README: all listed values are machine-learned estimates of what the stated method would give and should not be cited as calculations or measurements. Some random noise has been added.

What does ML-HSE06 give for the defect-pair binding energy (all species neutral, positive for attraction) of a defect pair in polar orthorhombic HfO2 with a single Ag interstitial next to a single H atom replacing O? 3.4 eV.
Evaluating the relaxed separation energy per unit area for a film of Au(001) on scheelite-type CaMoO4(001) with 3.7 atoms of S per square nanometre at the interface (remark: not checked against measurements) with ML-r2SCAN gives 0.0 J/m².
The ML-HSE06 prediction for the incremental binding energy (separate cluster and interstitial minus the combined complex, all neutral) of an extra S atom between lattice sites held at a vacancy whose nearest neighbours include two Be in silicon is 6.05 eV.
Question: For a pair of adjacent defects in Cu2O (Pn-3m) comprising the Al_i defect and Cr substituting for Cu, what is the binding energy (energy released when two neutral defects form a neutral pair) in ML-HSE06? Answer: 1.7 eV.
In the case of a pair of adjacent defects in α-Al2O3 comprising Pt at an interstitial site and the Ga-on-Al substitution, the neutral binding energy (referenced to the two isolated neutral defects, positive if pairing is favoured) from ML-HSE06 is about 1.5 eV.
Here the defect binding energy (pair and separate parts all uncharged, positive means bound) for the Ti interstitial paired with one F atom in an interstitial position at nearest-neighbour distance in zinc-blende InP is given by ML-HSE06 as 1.75 eV.
In ML-r2SCAN, the dopant segregation energy (positive if the dopant prefers the semiconductor interior to every interface site) associated with a single Be atom replacing Si at the buried interface of amorphous Sc2O3-covered Si3Ge(001) (remark: an idealized interface; a learned potential made the glass) is -0.95 eV.
ML-r2SCAN interface segregation energy (lowest-energy interface site minus semiconductor bulk site) for an extra Zn atom between lattice sites at the Ge(001) face beneath a layer of amorphous La2O3 (remark: an idealized interface; a learned potential made the glass): -2.02 eV.
ML-r2SCAN+rVV10 work of adhesion (energy per area to part the interface into relaxed surfaces, leaving the impurity where the energy is lower) for an interface holding Mg at 7.9 atoms per nm² between Rh(001) and HfO2(001) (tetragonal zirconia structure) (remark: this method failed a lab check: a work of adhesion's change between two substrates): 2.0 J/m².
Here the relaxed work of separation for the Nb(110)/TiAl-ended antiperovskite-type Ti3AlN(111) stack with Mn impurities at 7.4e14 cm⁻² between the layers (remark: this method has passed no lab check, and failed one on pairs that react) is given by ML-r2SCAN+rVV10 as about 4.5 J/m².
The ML-HSE06 result for the sequential binding energy (energy with which the preformed neutral cluster holds one further neutral interstitial) of the defect in germanium made by adding the Ag interstitial to a cluster of two Te substituted next to a vacancy is 2.9 eV.
Within the ML-r2SCAN approximation, the relaxed interfacial work of separation for the Fe(110)/WO3(001) (monoclinic tungsten trioxide structure) junction incorporating 3.7e14 atoms/cm² of O (remark: not checked against measurements) takes the value about 0.9 J/m2.
